Formula & Space group & Theory & Daylight through a 10 nm film [%] \\
\hline
NbZn4Cu7NiGe2 & P4/mmm & ML-r²SCAN & 23.8 \\